1. monoclinic ThSr2Ge2Sb4 in Pm: ML-r2SCAN+rVV10 DOS at E_F with SOC 0.24 per eV per atom
2. monoclinic Pt3Ga9In3Mg4Ba2 in P2_1/m: ML-r2SCAN meta-GGA DOS at E_F with SOC 0.33 per eV per atom
3. BaPdGaMn2 in I-4m2: ML-r2SCAN meta-GGA DOS at E_F with SOC 0.48 per eV per atom
4. orthorhombic WRhRu2PdMoCo2 in Pnma: ML-r2SCAN meta-GGA DOS at E_F with SOC 0.63 per eV per atom